README: all listed values are machine-learned estimates of what the stated method would give and should not be cited as calculations or measurements. Some random noise has been added.

Our ML-r2SCAN estimate of the best-site segregation energy (interface minus semiconductor interior) for Zn substituting for Ge at the plane of contact between Sc and Ge(111) (remark: an idealized interface) is -0.8 eV.
Based on ML-r2SCAN+rVV10, the relaxed separation work for Ni(111) on RuO2(110) (rutile structure) with S at 12.8 atoms per nm² where the two meet (remark: this method has passed no lab check, and failed one on pairs that react) is estimated at 0.3 J/m².
In ML-r2SCAN, the segregation energy (negative when the best interface site is more stable than a site inside the semiconductor) associated with a single Hf interstitial at an interface site in the Hf/Si(110) stack (remark: an idealized interface) is -3.0 eV.
The bulk-to-interface transfer energy (dopant energy at the best interface site minus that in the semiconductor) for Zn substituting for Si at the amorphous Y0.8Sr0.2O1.4/Si(001) interface (remark: an idealized interface; a learned potential made the glass), according to ML-r2SCAN, is -0.2 eV.
For a system consisting of Ni at a site normally held by Zr next to an empty O lattice site in monoclinic ZrO2, the ML-HSE06 pair stabilization energy (energy saved by combining two neutral defects into a neutral complex) is 4.86 eV.
The ML-HSE06 data give the binding energy (separated minus paired, all defects neutral) for Mn on a host lattice site and Ga occupying one Ge site side by side in Ge (Fd-3m) as about 0.09 eV.
Estimated relaxed interfacial work of separation for AgMg(110) deposited over an amount of B equivalent to 0.17 ML on IrO2(100) (rutile structure) (remark: not checked against measurements) (ML-r2SCAN): 3.6 J/m2.
In the ML-HSE06 description of Al on the Hf sublattice next to the Zr monovacancy in Hf0.5Zr0.5O2 in hafnia's polar orthorhombic form, with Hf and Zr in alternate (001) planes, the binding energy (drop in energy from two distant neutral defects to one neutral pair) is about 0.2 eV.
Entry for Si containing the Ru_Si substitutional defect and an interstitial Mo atom as nearest neighbours: ML-HSE06 association energy (energy released on pairing, with all species neutral) = 1.93 eV.
Using ML-r2SCAN, we find that the interfacial dopant segregation energy for the W interstitial where YTe meets Si(111) (remark: an idealized interface) is about -1.1 eV.
We consider the Ru_i defect at the buried interface of TiNi2Ga-covered SiGe(001) (remark: an idealized interface), for which the ML-r2SCAN best-site segregation energy is about -2.2 eV.
For the trap binding energy (last interstitial only, all species neutral, positive if trapped) for the Co interstitial trapped by a vacancy with four B on neighbouring lattice sites in silicon, the ML-HSE06 value is 1.7 eV.
[ML-r2SCAN] The best-site segregation energy for GdSi2 (ThSi2 type) on Si(110) with Sc at an interstitial site at the interface (remark: an idealized interface) is about -2.79 eV.
